A fitted model's guesses for materials that may not exist (not calculations).

| crystal | space group | method | cohesive energy (E$_{coh}$) [eV per atom] |
|---|---|---|---|
| La4Au5Zn2 | I4/m | ML-r2SCAN meta-GGA | 4.01 |
| hexagonal NbBi | P6$_{3}$/mmc | ML-r2SCAN meta-GGA | 4.17 |